ScPt₈ in I4/mmm, neutral vacancy on the Pt sublattice, Pt-rich limit
functional: ML-DFT-PBEsol
formation energy: 1.00 eV

BaRuSi₃O₉ in P6̄c2, neutral vacancy on the Si sublattice, Si-rich limit
functional: ML-DFT-r2SCAN
formation energy: 10.56 eV

SrFeSbF in P4/nmm, neutral vacancy on the Sr sublattice, Sr-rich limit
functional: ML-DFT-r2SCAN
formation energy: 4.37 eV

Ti3N4 in Fd-3m, neutral N vacancy, N-rich
functional: ML-DFT-r2SCAN
formation energy: 1.41 eV

As6NbO12 in R-3, neutral Nb vacancy, Nb-rich
functional: ML-DFT-r2SCAN
formation energy: 9.02 eV

BaKN₂ in C2/m, neutral vacancy on the N sublattice, N-rich limit
functional: ML-DFT-r2SCAN
formation energy: 1.22 eV

BaTa12BiPt2S17 in Cm, neutral Ta vacancy, Ta-rich
functional: ML-DFT-r2SCAN
formation energy: 2.48 eV

YMo4N5 in Pm, neutral N vacancy, N-rich
functional: ML-DFT-r2SCAN
formation energy: 1.44 eV

W2Te3 in P-31c, neutral W vacancy, W-rich
functional: ML-DFT-r2SCAN
formation energy: 1.13 eV

Zn2SnO4 in Pnma, neutral Sn vacancy, Sn-rich
functional: ML-r2SCAN+U
formation energy: 9.20 eV

Li4MgHf3N6 in P3m1, neutral N vacancy, N-rich
functional: ML-DFT-r2SCAN
formation energy: 4.31 eV

AgCo2O4 in Pmmn, neutral O vacancy, O-rich
functional: ML-DFT-r2SCAN
formation energy: 2.48 eV